Neural-network predictions for real and hypothetical materials (not first-principles results)

crystal  symmetry  functional  remark  result
NaGeBO3  P63  ML-HSE06  -  estimated electronic band gap 4.71 eV
Hf5O9S  P21/c  ML-r2SCAN, quasi-harmonic to first order  -  direction-averaged linear expansion coefficient αL(300 K) computed with the r2SCAN functional 6.7 ppm/°C
Cd2CoNiIr2  Cmcm  ML-r2SCAN  -  modulus of rigidity (G) 62 GPa
orthorhombic MgTi2O5(110)/orthorhombic Na2PtO2(011) interface  -  ML-r2SCAN+rVV10  this method failed a lab check  work of interfacial separation 0.98 J/m2